Y₂OSe₂ (space group P2₁/c, monoclinic), (001) surface by ML-r2SCAN meta-GGA → predicted surface bandgap E_g 2.36 eV
Cs2PdSb2 (space group Cmcm), (021) surface by ML-r2SCAN meta-GGA → predicted surface bandgap E_g 0.82 eV
SrV2O6 (space group C2/m), (001) surface by ML-r2SCAN meta-GGA → predicted surface bandgap E_g 3.14 eV
C₁₄H₁₂O₂Se (space group C2/c, monoclinic), (111̄) surface by ML-r2SCAN meta-GGA → predicted surface bandgap E_g 3.17 eV